These calculated values have been blurred a little, so none is exact

approximate hybrid DFT (HSE06) run on monoclinic hafnium(IV) oxide, Si at the Hf position adjacent to Ca at the Hf position (remark: the host may rearrange around Ca_Hf–Si_Hf(0)) finished: ε(0/−2) − E_v = 1.55 eV